a-Ge-As-Te (32 at.% As and 29 at.% Te, balance Ge) by ML-r²SCAN+rVV10 (remark: a learned potential made the glass) -> Young modulus 34.1 GPa
Mg2Y on CdTe(001) by ML-r²SCAN with HSE06 band edges (remark: this method failed a lab check) -> electron injection barrier 0.05 eV
monoclinic Zn8Cd4Cu3Re6Te9 (space group Cm), (010) surface by ML-r²SCAN+rVV10 -> E_surf 0.74 J/m2
cubic LaFe6Pd2TlIn24 (space group Fd-3) by ML-PBEsol -> formation energy from the elements -0.11 eV/atom
interface between crystalline Cr3Ir and amorphous ZrO2 by ML-r2SCAN (remark: a learned potential made the glass; this method failed a lab check) -> eWF 4.22 eV
amorphous silicon aluminum yttrium oxide (Al/(Si+Al+Y) = 0.25, Y/(Si+Al+Y) = 0.21) by ML-r2SCAN (remark: a learned potential made the glass) -> estimated band gap including tail states 4.66 eV
orthorhombic TaTi2Ru (space group Cmcm) by ML-r2SCAN -> formation energy from the elements -0.35 eV/atom
MgZnH18C8S2I2 (space group C2221) by ML-r²SCAN+rVV10 -> B0 11.5 GPa